compound  symmetry  functional  result
TaOI2  No. 5  ML-HSE06 hybrid DFT  high-frequency relative permittivity 6.22
C2Br6NF3  No. 15  ML-r2SCAN meta-GGA  r2SCAN electronic dielectric constant 3.02
NiSc2ZrO6  No. 146  ML-r2SCAN meta-GGA  high-frequency relative permittivity 4.65
BaHo2NiO5  No. 71  ML-r2SCAN+U and HSE06  high-frequency relative permittivity 4.10
Cs23La7MgF46  No. 26  ML-r2SCAN meta-GGA  r2SCAN electronic dielectric constant 2.19
Ta2AsS10  No. 18  ML-r2SCAN meta-GGA  r2SCAN electronic dielectric constant 5.17
HgHfF6  No. 35  ML-HSE06 hybrid DFT  high-frequency relative permittivity 2.32
Sr9TiCr3C2N13  No. 2  ML-r2SCAN meta-GGA  high-frequency relative permittivity 6.58
SrLaCuRuO6  No. 7  ML-r2SCAN and r2SCAN+rVV10  high-frequency relative permittivity 7.79
Sr(ClO4)2  No. 14  ML-HSE06 hybrid DFT  high-frequency relative permittivity 2.38
Li2PbZn3O6  No. 157  ML-HSE06, on the structure from r2SCAN+U  HSE06 electronic dielectric constant 3.99
Rb2PbCl4  No. 55  ML-r2SCAN meta-GGA  r2SCAN electronic dielectric constant 2.87
Si2Se4N6O3  No. 12  ML-HSE06 hybrid DFT  high-frequency relative permittivity 3.86
PbIF7  No. 11  ML-r2SCAN meta-GGA  high-frequency relative permittivity 2.82
Ba2SnGeS4  No. 8  ML-r2SCAN meta-GGA  r2SCAN electronic dielectric constant 6.62
BeAl2SiN4  No. 121  ML-r2SCAN meta-GGA  r2SCAN electronic dielectric constant 4.29